{"compound": "tetragonal Ca6Ac3Tl5Cu9", "space_group": "P4/m", "method": "ML-r2SCAN meta-GGA", "vibrational contribution to the free energy at 1000 K [meV atom⁻¹]": -518}
{"compound": "tetragonal ZnGa2Te4 (zinc gallium telluride)", "space_group": "I-4", "method": "ML-r2SCAN+rVV10", "vibrational contribution to the free energy at 1000 K [meV atom⁻¹]": -476}
{"compound": "TmBi2O4Cl", "space_group": "P4/mmm", "method": "ML-r2SCAN meta-GGA", "vibrational contribution to the free energy at 1000 K [meV atom⁻¹]": -314}
{"compound": "monoclinic Th4Fe2Co2S3O9", "space_group": "P21/c", "method": "ML-r2SCAN+U", "vibrational contribution to the free energy at 1000 K [meV atom⁻¹]": -292}